# A fitted model's guesses for possibly hypothetical materials

When InVBr$_3$ (Pm$\bar{3}$m, no. 221) is calculated with ML-HSE06, the high-frequency dielectric constant ε$_∞$ is 4.7. We ran ML-HSE06 on YRhAgAu (Pmmm, no. 47) and found that its estimated E$_{gap}$ is 0.0 eV. We ran ML-r2SCAN+rVV10 with HSE06 band edges on the monoclinic NbAs$_2$ (10$\bar{1}$)/cubic LaAlO$_3$ (110) contact (remark: this method failed a lab check) and found that its Schottky barrier Φ$_n$ is 1.4 eV. We ran ML-r2SCAN+rVV10 on a (310) slab of Mg$_2$CdTeSe$_2$ (Cmc2$_1$, no. 36) and found that its surface energy σ is 0.5 J/m2. We ran ML-r2SCAN+rVV10 on a (001) slab of RbTiZn$_2$SiAgTe$_7$ (P$\bar{4}$, no. 81) and found that its surface energy σ is 0.3 J/m2. When the Zr (0001)/1L-GaTe contact is calculated with ML-r2SCAN+rVV10 with HSE06 band edges (remark: this method failed a lab check), the Schottky barrier Φ$_n$ is 0.8 eV. We ran ML-r2SCAN+rVV10 on monoclinic As$_2$Se$_3$ (010) deposited on SiC (100) [F$\bar{4}$3m], fit 2 (remark: this method failed a lab check) and found that its W$_{sep}$ is 2.5 J/m2. We ran ML-r²SCAN on a-Si$_{0.84}$B$_{0.09}$Zr$_{0.04}$Ca$_{0.03}$O$_{0.23}$N$_{1.13}$ (remark: a learned potential made the glass) and found that its static relative permittivity is 9. When K$_3$La$_3$PaS$_8$ (R$\bar{3}$m, no. 166) is calculated with ML-HSE06, the estimated E$_{gap}$ is 1.9 eV. We ran ML-r2SCAN+U on RbCo$_2$CuAsO$_6$ (P2$_1$/c, no. 14) and found that its average electron effective mass is 9 m0. When VSeF$_3$ (P2$_1$/c, no. 14) is calculated with ML-r2SCAN+U (remark: without LO-TO splitting), the highest Γ-point phonon frequency is 584 cm⁻¹. We ran ML-HSE06 with spin–orbit coupling on In0.3125Al0.6875As0.0625P0.9375/Al0.75Ga0.25As0.125P0.875 on AlAs0.0625P0.9375(001) (remark: this method failed a lab check) and found that its conduction band offset (Al$_{0.75}$Ga$_{0.25}$As$_{0.125}$P$_{0.875}$ relative to In$_{0.3125}$Al$_{0.6875}$As$_{0.0625}$P$_{0.9375}$) is 0.0 eV.